## LaScNi (P4/nmm)
ML-r2SCAN results
mean sound speed: 1.9 km/s